Rough figures, taken from calculations and perturbed at random.

If you need the upper bound on the migration barrier (in all three dimensions) for molybdenum hopping between interstitial positions in zircon-type HfO4Si (I4_1/amd, #141, 2+ charge state, unpaired electrons: 2), approximate DFT (r2SCAN) gives 3.26 eV.
Here the electron barrier from the first layer into the second for InAs0.6875Sb0.3125/Al0.875Ga0.125Sb on InAs(110) is given by approximate HSE06+SOC as 1.35 eV.
With approximate r2SCAN+rVV10 with HSE06 band edges, the hole barrier from the lower sheet into the upper for the 2D heterostructure WSe2/antimonene (remark: this method failed a lab check: barrier for holes) is about 0.04 eV.
Approximate hybrid DFT (HSE06) puts the partition energy (inside Al0.25Ga0.75N less inside GaN) for interfacial Sc occupying Al or Ga lattice sites in the Al0.25Ga0.75N/GaN(0001) heterostructure (2.85×10¹⁴ per cm²) at -0.2 eV.
Based on approximate HSE06+SOC, the electron barrier from the first layer into the second for the Sn0.125Si0.875–Si heterointerface on Si0.75Ge0.25(001) is estimated at -0.31 eV.
In the approximate r2SCAN+rVV10 with HSE06 band edges description of the I4_1/a CaWO4(001)/P6_3/mmc YCuO2(10-10) interface, the conduction offset (film less substrate) is -1.20 eV.
The short answer is that the approximate hybrid DFT (HSE06) metastable transition level below conduction band (+1/0) for V_{Ga} in β-Ga2O3 (C2/m, #12) (remark: v_Ga(+1) can rearrange into a lower defect; the host may rearrange around v_Ga(+1); v_Ga can rearrange into a lower defect) is 2.34 eV.
The table lists the approximate DFT (r2SCAN) segregation energy (from the interior of InP) for interfacial Sn occupying Al or In lattice sites in the In0.5Al0.5As/InP(001) heterostructure (0.72×10¹⁴ per cm²) as -0.06 eV.
Here the hole barrier for La3Sn7 on AlP(001) (remark: this method failed its lab check) is given by approximate r2SCAN with HSE06 band edges as about 1.5 eV.
The migration barrier (in all three dimensions) obtained with approximate hybrid DFT (HSE06) for nickel hopping between interstitial positions in cuprite Cu2O (Pn-3m, #224, 1+ charge state, unpaired electrons: 1) is 0.63 eV.
